Estimates, from a fitted model

Columns: ML-estimated Debye temperature [K]; ML-estimated thermal conductivity [W/(m K)]; ML-estimated volume per atom [Å³]
CaCu2Sb2, 230, 23.7, 21
Ca5TaRu, 220, 5.6, 32
CrAlCu2, 360, 39.8, 13.1
AlFeIr, 360, 19.1, 13.5
BeSe0.1O0.9, 950, 23.3, 8.4
VTaSi, 450, 18.9, 14.6
CrSeBr, 210, 3.70, 23
VAuO2, 340, 30.6, 11.9
Ru6W6C, 380, 13.5, 13.8
CdTiRb2Sb2, 150, 1.03, 34
ZnSn, 200, 64, 22
K2Ni3S2 (R-3m), 240, 8.4, 22
HfTiNbVRh, 270, 15.0, 16.7
Mo3Bi7, 160, 2.85, 25
Ba0.89Ti0.05Ir3.95P12, 390, 7.5, 16.4
Li3As2, 360, 2.79, 17.0